Properties predicted by machine learning for materials that may not exist (not simulated directly)

orthorhombic Mg2SiO4 in Fddd was studied in ML-r2SCAN, quasi-harmonic to first order, where its average linear CTE at 300 K (r2SCAN) equals 9.0 10⁻⁶/K. amorphous (SiO2)0.53(TiO2)0.47 was studied in ML-r2SCAN with HSE06's shift (remark: a learned potential made the glass; this method failed a lab check), where its estimated Tauc gap energy ET equals 4.56 eV. rhombohedral BeMg3PoTe3 in R3m was studied in ML-HSE06 with spin-orbit coupling, where its estimated bandgap energy equals 2.22 eV. Within ML-r2SCAN+U and HSE06, orthorhombic Fe3BiO6 in Pna21 is found to have a high-frequency dielectric constant of 5.60. monoclinic Cd4YHSe5S in P21 was studied in ML-r2SCAN, where its average linear thermal expansivity at T = 300 K equals 7.3 10⁻⁶/K. A dilute Se impurity in Pd was studied in ML-r2SCAN, where its solution enthalpy referenced to the pure solute element equals -0.06 eV. P-site O in cubic GaP in F-43m was studied in ML-r2SCAN with HSE06 band edges (remark: further charges may be stable), where its (0/-1) level relative to the valence band maximum equals 1.58 eV. orthorhombic Ag2Pt4Si7 in Pmm2 was studied in ML-r2SCAN, where its plasma energy ħω_p equals 4.22 eV.